A machine-learned model estimated all of the following values to approximate the stated functional; they are not calculations or measurements. Some random noise has been added.

The entry for TiAl(101) on Al-ended 211 MAX-type Ti2AlN(0001) with Si at a coverage of 0.50 ML where the two meet (remark: this method has passed no lab check, and failed one on pairs that react) records the surrogate r2SCAN+rVV10 interfacial work of separation as about 2.1 J/m2.
For a system consisting of the Ag adatom immediately neighbouring the C-on-Se substitution in monolayer WSe2, the surrogate HSE06 neutral-pair binding energy is about 2.3 eV.
Next is Fe(110)/TiN(001) (rock salt structure) with 0.20 ML of O between film and substrate (remark: this method has passed no lab check, and failed one on pairs that react), where surrogate r2SCAN+rVV10 puts the work of separation (relaxed, with the impurity staying on whichever surface gives the lower energy) at about 1.8 J/m2.
Modelling the ZrSi/Ge(110) heterointerface hosting one S atom in an interstitial position (remark: an idealized interface) with surrogate r2SCAN, one finds that the minimum segregation energy (interface minus semiconductor interior, at the most favourable site) is -2.73 eV.
For an interstitial Au atom at the interface of Pt2Ge on Si(001) (remark: an idealized interface), the dopant segregation energy (best interface site relative to the semiconductor interior, negative if the interface is preferred) expected from surrogate r2SCAN is about -2.6 eV.
We report the surrogate r2SCAN+rVV10 relaxed film-substrate work of separation for W(110) on Y2SiO5(-111) (X2 oxyorthosilicate structure) with 7.9 atoms of B per square nanometre trapped beneath the film (remark: this method failed a lab check: a work of adhesion's change between two substrates) as 1.9 J/m².
Within surrogate HSE06, the binding energy (energy released when two neutral defects form a neutral pair) for a single B vacancy paired with one Cl atom in place of a host N atom at nearest-neighbour distance in bulk hexagonal BN comes to about 9.84 eV.
Going by surrogate r2SCAN, the work of separation (relaxed, with the impurity staying on whichever surface gives the lower energy) for an overlayer of CuAu(101) on molybdenum disilicide-type WSi2(101) with Al impurities at 3.7e14 cm⁻² at the buried interface (remark: not checked against measurements) should be about 2.28 J/m².
In the surrogate r2SCAN description of an interface between Ni4B3 (relaxed from COD 1510942) and Si(001) containing a substitutional As atom (remark: an idealized interface), the segregation energy (energy change on moving the dopant from inside the semiconductor to its most stable interface site) is -0.73 eV.
Surrogate r2SCAN puts the work of separation (relaxed, with the impurity staying on whichever surface gives the lower energy) for an overlayer of TiN(001) on tetragonal zirconia-type HfO2(101) with Mg at a coverage of 1/2 ML at the buried interface (remark: not checked against measurements) at 0.65 J/m².
Q: What is the surrogate r2SCAN minimum segregation energy (interface minus semiconductor interior, at the most favourable site) for Cl at an interstitial site where amorphous TiZrO4 meets Ge(001) (remark: an idealized interface; a learned potential made the glass)? A: -2.4 eV.
Density functional theory with surrogate r2SCAN puts the relaxed work of separation for Cu(111) on B-ended NbB2(0001) (aluminium diboride structure) with 12.0 atoms/nm² of Zr where the two meet (remark: not checked against measurements) at 3.6 J/m².
